{"compound": "Ba4MgMn2CdO10", "space_group": "P321", "method": "ML-r2SCAN", "mh [m_0]": 6}
{"compound": "a-HfO2/crystalline LaCd interface", "method": "ML-r2SCAN", "remark": "a learned potential made the glass", "rigid work of separation [J m⁻²]": 2.9}